Learned estimates of DFT results for possibly hypothetical materials:

Compound, Space group, Case, Theory, Result
potassium silver hafnium selenide KAgHfSe3, Cmcm, (010)-oriented surface, ML-r2SCAN, surface energy γ 0.29 J m-2
Sr3(AsO4)2, F222, "(111) surface, from the bulk band edges", ML-r2SCAN, VBM depth below vacuum 5.50 eV